Estimated by a model fitted to DFT

We ran ML-predicted HSE06 on the (Coᵢ–Feᵢ) defect complex in AlN (aluminum nitride) and found that its binding energy of the complex for Coᵢ⁻ + Feᵢ⁰ -> (Coᵢ–Feᵢ)⁻ (> 0 is attractive) is 0.74 eV.
When the (v_Si–Hᵢ) defect complex in alpha-quartz silicon dioxide is calculated with ML-HSE06, the binding energy of the complex for neutral defects (> 0 is attractive) is 4.84 eV.
When interstitial H next to interstitial vanadium (V, which isn't a vacancy) in 3C-SiC (F-43m) is calculated with ML-predicted HSE06, the binding energy of the complex for neutral defects (> 0 is attractive) is 2.33 eV.
When the (P_Hf–Sc_Hf) defect complex in monoclinic hafnium dioxide (P2₁/c, #14) is calculated with ML-estimated HSE06, the binding energy of the complex for Fermi level at the host's own trapped hole's level (> 0 is attractive) is 0.52 eV.
When interstitial Cl next to interstitial K in diamond cubic Si (Fd-3m) is calculated with estimated HSE06, the binding energy of the complex for neutral defects (> 0 is attractive) is 0.57 eV.
We ran estimated HSE06 on the (Ga_B–Mn_B) defect complex in hexagonal boron nitride and found that its binding energy of the complex for Ga_B⁰ + Mn_B⁺ -> (Ga_B–Mn_B)⁺ (> 0 is attractive) is 0.4 eV.
When the (Beᵢ–Gaᵢ) defect complex in GaN (gallium(III) nitride) is calculated with estimated HSE06, the binding energy of the complex for Beᵢ²⁺ + Gaᵢ⁺ -> (Beᵢ–Gaᵢ)³⁺ (> 0 is attractive) is -0.6 eV.
When the (Ta_Al–Ti_Al) defect complex in α-aluminium oxide (R3̄c, #167) is calculated with ML-estimated HSE06, the binding energy of the complex for Ta_Al²⁺ + Ti_Al⁰ -> (Ta_Al–Ti_Al)²⁺ (> 0 is attractive) is 0.19 eV.